Learned estimates of DFT results for known or invented materials

Formula	Symmetry	Case	Method	Result
C26H29InO6	P1	-	ML-r2SCAN+rVV10 shifted to the HSE06 gap	refractive-index anisotropy at 589 nm 0.20
SrCaSc2O5	P212121	-	ML-r²SCAN	energy difference between the first and second conduction bands 0.1 eV
RbPaIn7FeTe4	Cm	-	ML-r2SCAN+rVV10	net magnetic moment μ 0.00 μ_B/atom
CaZr2Mn2Ir3Ru	Pmm2	-	ML-r²SCAN	stiffness coefficient c66 76 GPa
IrCo6In6	Immm	-	ML-r²SCAN	reflectivity at 550 nm 53 %
BaLaCuS3	P2_1/m	-	ML-r2SCAN+rVV10	predicted energy gap including spin-orbit interaction 0.9 eV
InAs0.1875P0.6875Sb0.125/In0.75Al0.25P on InAs(001)	-	-	ML-HSE06+SOC	predicted band gap Eg of In0.75Al0.25P 1.2 eV
SrCr(TaO4)2	C2/m	evaluated at temperature T = 300 K	ML-r2SCAN+U	lattice thermal diffusivity 1.6 mm²/s
La3Co2Ni7	R-3m	-	ML-r²SCAN	ρ 8.6 g cm⁻³
Sr3Mg6Rh10	P4/mnc	-	ML-r²SCAN	stiffness coefficient c33 141 GPa
Ba3BN3	P4/mmm	-	ML-r²SCAN	ε_ion 28
Ca2Zr3TiSnO12	P6_3	-	ML-r²SCAN	sum of IR intensities 19863 km/mol